Estimates, from a fitted model

The material of interest, Mn12N5, has an ML-estimated elastic constant C11 of 195 GPa. The material of interest, Pt0.8Rh0.2, has an ML-estimated elastic constant C11 of 380 GPa.